CuTe on ZnTe(001)
functional: ML-DFT-r2SCAN
interface energy: 0.5 J/m²

CrMoO₂(OH)₂ (space group Pmn2₁), (101) face
functional: ML-r2SCAN+rVV10
surface energy: 1.4 J/m2

YN(100) on top of Li₂O(111)
functional: ML-r2SCAN+rVV10
remark: this method failed a lab check
work of separation: 0.7 J/m²

HoTaOBr₂Cl₂ (space group P1)
functional: ML-r2SCAN+rVV10
hole mass: 5 m_e

TiCu₂Rh₃S₈ (space group Amm2), Ti_S + S_Ti antisite pair, charge: 0
functional: ML-r2SCAN+rVV10
energy to exchange two nearby atoms: 3.6 eV

OsSbTe (space group P2₁/c)
functional: ML-r2SCAN+rVV10
mean lattice thermal conductivity with one isotope of each element at 300 K by the Boltzmann equation in r2SCAN: 24 W/(m K)

Ga₁₁Ge₂₅Se₁₇Te₄₇ glass
functional: ML-r2SCAN+D3
remark: a learned potential made the glass
predicted gap without tail states: 1.1 eV

InP/CdS₀.₄₃₇₅Se₀.₅₆₂₅ heterojunction, strained to InP (001)
functional: ML-HSE06 with spin–orbit coupling
remark: this method failed a lab check
hole barrier from the first layer into the second: 0.5 eV

ordered LiBr₀.₅I₀.₅ (space group P3m1)
functional: ML-DFT-r2SCAN
electron effective mass: 0.4 m_e

Zr3Au on Si(110)
functional: ML-r2SCAN with HSE06 band edges
remark: this method failed a lab check
electron barrier: 0.3 eV

Mn₃NbS₄ (space group P4̄3m)
functional: ML-DFT-r2SCAN
mean lattice thermal conductivity with one isotope of each element at 300 K by the Boltzmann equation in r2SCAN: 4 W/(m K)

MgCoRuO₆ (space group P3̄1c)
functional: ML-r2SCAN+U
formation energy: -1.3 eV/atom